This document contains no calculations or measurements, only machine-learned estimates of what each named method would give. Some random noise has been added.

If you need the segregation energy (dopant energy at the best interface site minus that inside the semiconductor) for the LaGe (relaxed from COD 7222537)/Si(100) interface with one Zn atom in place of a host Si atom (remark: an idealized interface), ML-predicted r2SCAN meta-GGA gives -1.4 eV.
For the interface segregation energy (lowest-energy interface site minus semiconductor bulk site) of Hf at an interstitial site at the Ge(100) face beneath a layer of Ca (remark: an idealized interface), ML-predicted r2SCAN meta-GGA yields -1.5 eV.
Using ML-predicted r2SCAN meta-GGA, we find that the segregation energy (negative when the best interface site is more stable than a site inside the semiconductor) for the V5Si3 (relaxed from COD 1539602)/SiGe(110) heterointerface hosting a single Sc interstitial (remark: an idealized interface) is -2.5 eV.
Density functional theory with ML-predicted r2SCAN meta-GGA puts the best-site segregation energy for the Ir2Si (Co2Si type)/Si(110) interface with one Cl atom in an interstitial position (remark: an idealized interface) at -2.38 eV.
The value we adopt for the ML-predicted r2SCAN meta-GGA segregation energy (dopant energy at the best interface site minus that inside the semiconductor) of the Al interstitial at the W/Si(100) interface (remark: an idealized interface) is -2.3 eV.
Q: What is the ML-predicted r2SCAN meta-GGA segregation energy (energy change on moving the dopant from inside the semiconductor to its most stable interface site) for interstitial Li at the interface that Si(110) forms with CaGe (remark: an idealized interface)? A: -0.52 eV.
The ML-predicted r2SCAN meta-GGA result for the solute segregation energy (energy with the dopant at its preferred interface site less that with it in the semiconductor) of interstitial Cl at the C49-TiSi2/Ge(100) interface (remark: an idealized interface) is -4.19 eV.
Next is Pt at an interstitial site at the interface between Zr3Cu4Si2 and Si(110) (remark: an idealized interface), where ML-predicted r2SCAN meta-GGA puts the interfacial dopant segregation energy at -2.75 eV.
Based on ML-predicted r2SCAN meta-GGA, the interfacial segregation energy (energy at the preferred interface site, taking the semiconductor interior as zero) for an interface between LaGe and Si(111) containing C substituting for Si (remark: an idealized interface) is estimated at -0.9 eV.
The entry for the NiGe (MnP type)/Si(100) heterointerface hosting one Ge atom in place of a host Si atom (remark: an idealized interface) records the ML-predicted r2SCAN meta-GGA minimum segregation energy (interface minus semiconductor interior, at the most favourable site) as -0.1 eV.
Note that the ML-predicted r2SCAN meta-GGA solute segregation energy (energy with the dopant at its preferred interface site less that with it in the semiconductor) for an extra Pd atom between lattice sites at an interface site in the ErAu/SiGe(110) stack (remark: an idealized interface) is about -2.0 eV.
For CaGe2 (CaSi2 type) on Si(111) with the Zn interstitial at the interface (remark: an idealized interface), the ML-predicted r2SCAN meta-GGA bulk-to-interface segregation energy is -0.86 eV.
The ML-predicted r2SCAN meta-GGA prediction for the interface segregation energy (referenced to the dopant inside the semiconductor, negative if the best interface site attracts it) of the Mg-on-Si substitution at the plane of contact between TaC and Si(100) (remark: an idealized interface) is -3.1 eV.
Based on ML-predicted r2SCAN meta-GGA, the segregation energy (negative when the best interface site is more stable than a site inside the semiconductor) for a single In atom replacing Si at the Rh2Si/Si(110) interface (remark: an idealized interface) is estimated at about -1.45 eV.
We report the ML-predicted r2SCAN meta-GGA interface segregation energy (lowest-energy interface site minus semiconductor bulk site) for substitutional Al on the Si site at the buried interface of TaS2 (relaxed from COD 9007815)-covered Si(100) (remark: an idealized interface) as -1.35 eV.
This section concerns an interface between RhSi (FeSi type) and Ge(100) containing interstitial Pd (remark: an idealized interface), whose dopant segregation energy in ML-predicted r2SCAN meta-GGA is about -1.70 eV.
Our ML-predicted r2SCAN meta-GGA estimate of the minimum segregation energy (interface minus semiconductor interior, at the most favourable site) for a substitutional Ga atom placed at the Sc3Si5-on-Ge(100) interface (remark: an idealized interface) is about -0.5 eV.
At the ML-predicted r2SCAN meta-GGA level, the dopant segregation energy for substitutional B at the buried interface of Ni2Si (Co2Si type)-covered SiGe(100) (remark: an idealized interface) is about -0.6 eV.
